compound; space group; system; method; remark; result
NiCaSr; #63; -; ML-BEEF-vdW; -; ΔE_f -0.06 eV atom⁻¹
crystalline Sr3Ta on amorphous Al2O3 with 4.5 O/nm² between them; -; -; ML-DFT (r2SCAN); "a learned potential made the glass; this method failed a lab check"; effective work function (EWF) 3.07 eV
InThRaP₃; #63; -; ML-hybrid DFT (HSE06); -; predicted E_gap 1.37 eV
Zn(0001) on MoSi2(101) (molybdenum disilicide structure); -; -; ML-r2SCAN+rVV10; this method failed a lab check; work of separation 1.85 J m-2
AlScF₆ (112̄6); #148; -; ML-DFT (r2SCAN); -; surface formation energy 0.96 J m-2
amorphous SiO₂/HfO₂ with a mixed-oxide dipole layer (75% Al, 25% Se); -; -; ML-DFT (r2SCAN); "a learned potential made the glass; this method failed a lab check; the HfO2 is largely crystalline"; threshold voltage shift ΔV_th 0.019 V
Ru₂GdGeC; #63; -; ML-DFT (r2SCAN); -; bare plasma frequency ω_pl 3.23 eV
Nb₂Bi₂SrO₉; #36; point defect Li_Sr; ML-DD-RSH-CAM; further charges may be stable; charge-state transition level (1+/0) referenced to the VBM 1.14 eV
NiGe in contact with β-Ga₂O₃(010); -; -; ML-r2SCAN with HSE06 band edges; this method failed a lab check; φ_Bn 0.87 eV
K₅Mo₃O₁₂H; #2; -; ML-DFT (r2SCAN); -; r2SCAN electronic dielectric constant 2.65
Hg₃Mg₃Sc₂; #160; -; ML-DFT (r2SCAN); -; incompressibility 65 GPa
InTe homobilayer; -; -; ML-r2SCAN+rVV10; this method failed a lab check; work of separation 0.229 J m-2
La; #194; dilute Sr solute; ML-DFT (r2SCAN); -; enthalpy of dissolution of the solute from its elemental form 0.42 eV
Nb2SbAsBr20; Cm; -; ML-r2SCAN+rVV10; -; G-modulus 4.62 GPa
SnCuLa₃Se₇; #173; point defect Co_Sn; ML-DD-RSH-CAM; further charges may be stable; charge-state transition level (0/1-) referenced to the VBM 0.18 eV
Hf₄Ba₅O₁₃ (001); #139; from the bulk band edges; ML-r2SCAN+rVV10; -; IP 4.10 eV
Cu₅Pd₂; #12; Cu and Pd on each other's sites, charge: 0; ML-DFT (r2SCAN); -; formation energy of a close antisite pair 0.04 eV
InPt₅; #12; -; ML-DFT-LDA; -; ΔE_f -0.24 eV atom⁻¹
tetragonal KAlF₄(001) on a hexagonal SrIn₂P₂(0001) substrate, lattice match 2; -; -; ML-r2SCAN+rVV10 with HSE06 band edges; -; ΔE_v (KAlF₄ relative to SrIn₂P₂) -4.22 eV
Ag2CaSiS4; I-42m; -; ML-DFT (r2SCAN); -; static dielectric constant 10.6
BiGaCl6; Cm; -; ML-hybrid DFT (HSE06); -; predicted E_gap 4.64 eV
LaAl0.75Sc0.25O3/PbZr0.25Sn0.75O3 on La0.5Bi0.5Al0.25Sc0.75O3(001); -; -; an ML model of a dielectric-dependent hybrid + SOC; this method failed a lab check; ΔE_c (PbZr₀.₂₅Sn₀.₇₅O₃ relative to LaAl₀.₇₅Sc₀.₂₅O₃) -1.85 eV
Cd₂RbCs₂F₇ (102); #139; -; ML-DFT (r2SCAN); -; IP 6.24 eV
non-crystalline GeSiSe (atomic ratio Ge:Si:Se = 27:9:64); -; -; ML-r2SCAN+D3; a learned potential made the glass; formation energy -0.23 eV atom⁻¹